According to ML-r2SCAN, Ti3Nb on amorphous HfSiO4 with 2 O/nm² between them (remark: a learned potential made the glass; this method failed a lab check) has an effective workfunction Φ_eff of 4.01 eV.
According to ML-r2SCAN+rVV10, the Sr2NBr(0001) (R-3m)/LiI(100) (Fm-3m) interface, fit 2 (remark: this method failed a lab check) has an ideal work of separation of 0.16 J/m^2.
At the ML-HSE06 level, a N atom occupying a Ge lattice site in BaGeO3 in #15 (remark: further charges may be stable) shows a (−1/0) thermodynamic transition level above the valence band edge of 3.26 eV.
At the ML-r2SCAN+rVV10 level, monolayer ZrS2 on PdBi2 shows an unrelaxed W_sep of 0.47 J/m^2.
According to ML-r2SCAN+rVV10 with HSE06 band edges, 1L-BiOBr in contact with Cu(110) (remark: this method failed a lab check) has an n-type SBH of -0.58 eV.
According to ML-HSE06, Sn2Ag2K3Y in #6 has an estimated energy gap of 0.57 eV.
According to ML-HSE06, Sn20Ba2Te13Se9 in #88 has an estimated energy gap of 0.66 eV.
At the ML-r2SCAN level, the (210) facet of PtMgAs in #198 shows a ΔE_H* (r2SCAN) of -0.30 eV.
At the ML-r2SCAN+rVV10, quasi-harmonic to first order level, Au3Si in Pm-3m shows a r2SCAN-calculated average linear thermal expansivity at room temperature of 20.0 10⁻⁶/K.
At the ML-r2SCAN level, F in Mo at 400 K shows a GB segregation free energy of -2.68 eV.
According to ML-r2SCAN+rVV10, the Cu2ZnSiTe4(110) (I-42m)/TiO2(100) (P42/mnm) interface (remark: this method failed a lab check) has an ideal work of separation of 0.42 J/m^2.
At the ML-r2SCAN+rVV10 with HSE06 band edges level, CuZn(110) on KTaO3(110) (cubic perovskite structure) shows an n-type SBH of -0.34 eV.
According to ML-r2SCAN+U, RhMnNi2O6 in #38 has a formation enthalpy of -1.29 eV per atom.
At the ML-r2SCAN+rVV10 with HSE06 band edges level, the KMgF3(100) (Pm-3m)/CuAlS2(110) (I-42d) interface shows a VBM of KMgF3 relative to CuAlS2 of -4.55 eV.
At the ML-r2SCAN+U level, MnS2O6F2 in #147 shows an electron effective mass m* of 0.69 m₀.
According to ML-r2SCAN, Pd5CuSc2 in #3 has a bulk modulus B of 151 GPa.
According to ML-HSE06, a C atom occupying a S lattice site in PdS in #84 (remark: further charges may be stable) has a (0/+1) thermodynamic transition level above the valence band edge of 0.54 eV.
At the ML-r2SCAN+rVV10 with HSE06 band edges level, the pseudobrookite-type Ta3N5(110)/Ba(110) interface shows an n-type SBH of 0.09 eV.
According to ML-r2SCAN+rVV10, amorphous silicon aluminum tantalum oxide (Al/(Si+Al+Ta) = 0.4, Ta/(Si+Al+Ta) = 0.1) (remark: a learned potential made the glass) has an E_form of -3.03 eV per atom.
According to ML-HSE06, the (01-18) facet of ordered Mg0.75Zn0.25O in #166 (from the bulk band edges) has a valence band maximum below the vacuum level of 5.95 eV.
According to ML-r2SCAN, Ti on top of InAlP2(001) has an interfacial energy of -1.43 J/m^2.
At the ML-r2SCAN with HSE06 band edges level, Hf2Cu on top of Ga2AsSb(001) (remark: this method failed a lab check) shows an n-type SBH of 0.00 eV.
According to ML-HSE06, TiNaKF6 in #19 has an estimated energy gap of 7.20 eV.
According to ML-r2SCAN, KGeP in P63mc has an elastic shear modulus of 28.6 GPa.
According to ML-r2SCAN+U, TaNiLaCaO6 in #7 has a formation enthalpy of -3.13 eV per atom.
At the ML-r2SCAN+rVV10 with HSE06 band edges level, the rock salt-type CaO(110)/Na(110) interface shows an n-type SBH of 1.45 eV.
At the ML-HSE06 level, K2Co3V2O8(OH)2 in C2/m shows an electronic contribution to the dielectric constant of 3.47.
According to ML-HSE06, EuNaFr2Br6 in #225 has an estimated energy gap of 1.53 eV.
According to ML-r2SCAN+rVV10, amorphous AlSiON (28.7 at.% Al, 15.5 at.% Si, 19.5 at.% O and 36.3 at.% N) (remark: a learned potential made the glass) has a mass per unit volume of 3.07 g cm⁻³.
According to ML-r2SCAN+rVV10, Li(O2)F in Cmcm (remark: without LO-TO splitting) has a highest Γ-point phonon frequency of 1370 cm^-1.
At the ML-r2SCAN with HSE06 band edges level, ScH2 on Ge(001) (remark: this method failed a lab check) shows an n-type SBH of 0.38 eV.
At the ML model of a learned potential level, amorphous Te-As-Se (32 at.% As and 26 at.% Se, balance Te) shows a density (d) of 5.02 g cm⁻³.